formula & space group & functional & result \\
\hline
KP$_{4}$N$_{7}$ & C2/c & ML-HSE06 & high-frequency dielectric constant 3.67 \\
Ir$_{5}$As$_{9}$O$_{30}$ & C2 & ML-r2SCANh & high-frequency dielectric constant 4.04 \\
LiBaAs & P$\bar{6}$m2 & ML-r2SCAN and r2SCAN+rVV10 & high-frequency dielectric constant 8.2 \\
SrCa4Ga2Se5S3 & C2/c & ML-r²SCAN & high-frequency dielectric constant ε$_{∞}$ (r2SCAN) 5.34 \\
HfZr$_{2}$TiBe$_{4}$O$_{12}$ & C2/m & ML-HSE06 & high-frequency dielectric constant 4.04 \\
C$_{8}$H$_{11}$NO$_{3}$S$_{2}$ & P$\bar{1}$ & ML-r2SCAN+rVV10 and HSE06 & high-frequency dielectric constant 2.96 \\
MgMnV2O6 & C2/c & ML-HSE06, on the structure from r2SCAN+U & high-frequency dielectric constant 4.42 \\
SrAg$_{2}$BaF$_{8}$ & R$\bar{3}$m & ML-r2SCAN and HSE06 & high-frequency dielectric constant 2.87 \\
Ba$_{7}$Bi$_{4}$S & C2/m & ML-r²SCAN & high-frequency dielectric constant ε$_{∞}$ (r2SCAN) 7.60 \\
Na$_{2}$In$_{2}$B$_{2}$P$_{4}$O$_{16}$(OH)$_{2}$ & P$\bar{1}$ & ML-r²SCAN & high-frequency dielectric constant 2.64 \\
CsNd(SO$_{4}$)$_{2}$ & P$\bar{1}$ & ML-HSE06 & high-frequency dielectric constant 2.58 \\
KVF$_{6}$ & R$\bar{3}$m & ML-HSE06 & high-frequency dielectric constant 2.21 \\
Sc$_{2}$MoO$_{6}$ & P4$_{2}$/mnm & ML-PBE0 & high-frequency dielectric constant 4.98 \\
TlInS$_{2}$ & R$\bar{3}$m & ML-HSE06 & high-frequency dielectric constant 8.3 \\
ZnFeAlO$_{4}$ & Imma & ML-HSE06 & high-frequency dielectric constant 3.92 \\
Ca$_{4}$LaTaO$_{8}$ & Cmmm & ML-HSE06 & high-frequency dielectric constant 3.54 \\
YPSe$_{3}$ & C2/m & ML-r2SCAN and r2SCAN+rVV10 & high-frequency dielectric constant 6.82 \\
La2CdS4 & Fd-3m & ML-r2SCAN and r2SCAN+rVV10 & high-frequency dielectric constant 5.48 \\
PbMn$_{2}$F$_{6}$ & P2$_{1}$/c & ML-HSE06 & high-frequency dielectric constant 2.53 \\
La$_{8}$Sb$_{3}$TeO$_{16}$F$_{5}$ & R$\bar{3}$m & ML-HSE06 & high-frequency dielectric constant 3.98 \\
ULa$_2$LiS$_6$ & P2$_1$/c, monoclinic & ML-r2SCANh & high-frequency dielectric constant 6.17 \\
YMnWO$_{6}$ & Pna2$_{1}$ & ML-HSE06 & high-frequency dielectric constant 4.82 \\
CuTi2O2(PO4)2 & P21/c & ML-r2SCAN and HSE06 & high-frequency dielectric constant 3.53 \\
Li3NdTe3 & R-3 & ML-HSE06 & high-frequency dielectric constant 5.85 \\
CaTe & Pnma & ML-r2SCAN and r2SCAN+rVV10 & high-frequency dielectric constant 6.20 \\
SrLaAsTe & R3m & ML-HSE06 & high-frequency dielectric constant 7.95 \\
Tl$_{2}$WO$_{4}$ & C2 & ML-r²SCAN & high-frequency dielectric constant ε$_{∞}$ (r2SCAN) 4.12 \\
Sc3O2F5 & Pnma & ML-r²SCAN & high-frequency dielectric constant 3.24 \\
Pr$_{2}$GeO$_{5}$ & P4$_{2}$/m & ML-r²SCAN & high-frequency dielectric constant 3.85 \\
NaGe$_{2}$O$_{3}$ & Cmc2$_{1}$ & ML-HSE06 & high-frequency dielectric constant 3.47 \\
K$_{8}$Al$_{2}$O$_{7}$ & P2$_{1}$/c & ML-r2SCANh & high-frequency dielectric constant 2.52 \\
AgAuF$_{6}$ & R$\bar{3}$ & ML-HSE06 & high-frequency dielectric constant 8.2 \\